Approximate values from a learned model for known or invented materials (not calculations).

We ran ML-r2SCAN with HSE06's shift on amorphous AlZrSiTiOx (Al:Zr:Si:Ti = 54:21:14:11) (remark: a learned potential made the glass; this method failed a lab check) and found that its predicted Tauc-plot optical bandgap is 4.5 eV. We ran ML-r2SCAN with HSE06's shift on amorphous HfSiNbTaOx (Hf:Si:Nb:Ta = 53:33:12:2) (remark: a learned potential made the glass; this method failed a lab check) and found that its predicted Tauc-plot optical bandgap is 4.6 eV.